Estimates, from a fitted model

Columns: ML-estimated direct gap [eV]; ML-estimated θ_D [K]; ML-estimated modulus of compression [GPa]; ML-estimated energy gap [electron volts]
Ba0.5Li0.5O is 3.94 332 74 3.57
Mg3PN is 2.17 652 90 1.61
CrSc3B4O12 is 4.24 715 180 3.97
Cd3O2Cl2 is 3.58 233 69 3.27
Tb3AlN4 is 2.18 431 150 2.21
ScW2N5 is 1.81 425 170 1.31
Ge4S9 (Pca21, #29) is 3.48 231 17 3.39
Gd3Ga4Ag3O12 is 3.62 342 140 3.07
Eu6W10O39 is 2.60 314 90 3.73
SrMgZnSb2 (Cmc21, #36) is 1.07 245 42 0.70
CaScF5 is 9.89 453 67 9.19
Ca3Ta3N7 is 1.47 461 170 1.47
KHoO2 is 6.10 400 90 5.96
GaMgBiO4 is 3.91 383 90 3.04
B18H10S2 is 4.24 502 24 4.10
Ba4S2TeBr4O12 is 4.68 223 40 3.97